# ML estimates for known or invented materials (not first-principles results)

We ran ML-r²SCAN+rVV10 with HSE06 band edges on Ibam Ba2ZnAs2(110) on R-3m Sb2Te3(0001) and found that its valence offset (film less substrate) is 0.48 eV.